Output of a DFT surrogate for materials that may not exist (not first-principles results).

AlYGaOxNy glass (Al:Y:Ga = 47:30:23, O:N = 56:44) by ML-r2SCAN+rVV10 (remark: a learned potential made the glass) → density 4.27 g/cm³
MgTiAl3FeO9 [Pnma] by ML-HSE06 → electronic permittivity 3.73
W3Al in contact with a-Al2O3, interfacial oxygen 2 nm⁻² by ML-r²SCAN (remark: a learned potential made the glass; this method failed a lab check) → effective work function 4.15 eV
CaSc2Pd2 [P4/mbm] by ML-r²SCAN → plasma frequency 3.04 eV
indium silicide (In4Si) [P4bm] by ML-r²SCAN → energy of formation 0.13 eV per atom
P63mc CdBr2(0001) [4H polytype] on P42/nmc HfO2(001) by ML-r2SCAN+rVV10 with HSE06 band edges → valence offset (film less substrate) 0.97 eV
interface of In0.375Al0.4375Ga0.1875As with In0.125Al0.875As0.4375Sb0.5625 on InP(001) by ML-HSE06 + spin-orbit coupling (remark: this method failed a lab check) → electron barrier from the first layer into the second 0.50 eV
intermetallic Ba6PtCu [P-31c], barium diffusion via vacancies, path: the easiest by ML-r2SCAN on a learned potential's paths → migration barrier 0.48 eV